Estimates, from a fitted model

Columns: ML-estimated hardness [GPa]; ML-estimated highest phonon frequency [cm⁻¹]; ML-estimated melting temperature [kelvin]
ZnMnTa2Ba3O10 8.2 798 1971
LaGe6 (Cmcm) 3.12 239 934
Mn2Pt 3.93 246 1835
Al4Fe2TeSe11 2.48 399 1096
IrV3Ba3 1.97 277 1059
Co4.6Mn18.4C6 8.4 666 1485
Hf5N3 13.1 525 2938
Ni4CoVYB4 14.8 650 1681
Fe2CeSi2 7.9 408 1730
PdPt3 0.74 204 1872
Rb2Zn0.54Co0.46SnS4 1.67 387 1072
Ag0.022Cu1.078Bi0.97Pd0.14Pt0.83S2.96 1.50 349 1045
CeSmB4 14.2 748 2359
Ti0.99Nb0.01C 30.5 568 3351
GeMnV2 8.8 321 1803
AgKS 0.53 227 1075